In$_4$Al$_4$O$_{11}$ in P3$_1$12
functional: ML-r2SCAN
maximum longitudinal piezoelectric strain constant: 4.1 pC/N

Cs$_8$Rb$_7$EuCl$_{17}$ in Cc
functional: ML-r2SCAN+rVV10
m$_h$* (∥ c): 38 m0

glassy SiN$_{0.515}$ (2.130 g/cm3)
functional: ML-r2SCAN+rVV10
remark: a learned potential made the glass
bond length (mean): 2.040 angstrom

Ba$_3$Ag$_2$Fe$_2$O$_5$S$_2$ in I4/mmm
functional: ML-r2SCAN
valence-band hole effective mass within the ab plane: 0.70 m0

YTaPt$_2$Sn$_2$ in P1
functional: ML-r2SCAN
atomic volume: 21.9 Å³ per atom

La$_8$CoIn$_3$ in P6$_3$mc
functional: ML-r2SCAN
interband ε$_2$ at 1.5 eV: 29.4

C$_{13}$H$_{18}$BF$_4$NO$_2$ in P2$_1$
functional: ML-r2SCAN+rVV10
estimated min. direct gap: 3.76 eV

Sm$_2$Pd$_2$Zn in P4/mbm
functional: ML-r2SCAN
interband ε$_2$ at 3 eV: 12.0

Y$_2$MnPb in P4/mmm
functional: ML-r2SCAN
minimum plasma energy ħω_p: 2.70 eV

Zn$_6$Cd$_5$O$_{15}$ in Pbcm
functional: ML-r2SCAN+U
elastic stiffness C12: 102 GPa

Zr$_3$V$_4$Sn$_2$ in P$\bar{3}$m1
functional: ML-r2SCAN
L* (CIELAB colour): 76.9

Cs$_2$SrBr$_4$ in I4/mmm
functional: ML-r2SCAN + SOC
r2SCAN+SOC band gap: 4.78 eV